ML estimates for possibly hypothetical materials (not first-principles results).

When rhombohedral Mg3Pd3S [R-3m, no. 166] is calculated with ML-r2SCAN, the interband ε2 (0.5 eV) is 54.